Predictions of a model fitted to DFT for real and hypothetical materials (not calculations)

formula  space group  functional  result
tetragonal Bi2 Mg1 Y1  P4/nmm, tetragonal  ML-r²SCAN+rVV10  Young's modulus (Y) 69 GPa
monoclinic B2 Ir2 Mg1  C2/c, monoclinic  ML-DFT-r2SCAN  interband ε_2 at 2 eV 16